Estimates, from a fitted model

Columns: ML-estimated Young's modulus [GPa]; ML-estimated volume per atom V₀ [Å³]; ML-estimated enthalpy of formation [eV/at.]; ML-estimated highest Γ-point phonon frequency [cm-1]
B2Pt5 = 171 12.98 -0.19 580
Hf0.7Gd0.3C0.97 = 331 13.84 -0.89 580
Zr0.8W0.2C = 433 12.34 -0.87 670
Lu0.9Nd0.1 = 67 29.7 -0.11 140
Ti0.16Zr0.84B2 = 519 9.99 -1.06 820
CuGdSeO = 94 16.81 -2.16 470
Sn4Pd3 = 103 20.2 -0.52 190
Ti6WAlC4 = 311 12.48 -0.81 670